Machine-learning estimates, not calculations

estimated r²SCAN+rVV10 run on ZrTe₂(0001) on top of LaRh₂(111) finished: work of separation = 1.56 J/m²
estimated r²SCAN+rVV10 run on Sm(0001) on top of La₂O₂Te(101) (remark: this method failed a lab check: work of separation) finished: work of separation = 1.08 J/m²